Estimates, from a fitted model

Columns: ML-estimated band gap [electron-volts]; ML-estimated Debye characteristic temperature [kelvins]
K₂IrBr₀.₀₅Cl₅.₉₅ | 1.7 156
CsPbBr2.36Cl0.64 | 2.5 125
Ag2Al2SiSe6 | 2.7 215
As0.03Sb0.97TeSe2F6 [P212121] | 2.5 173
Mn₀.₉₉Fe₀.₀₁Br₂H₄O₂ | 4.8 233
Zn₁.₅Pd₀.₀₀₁O₀.₄₉₉ | 1.3 284
H₄Br₀.₇₅NCl₀.₂₅ | 5.7 298
Na₂Mg₃Ge₂S₈ | 3.3 314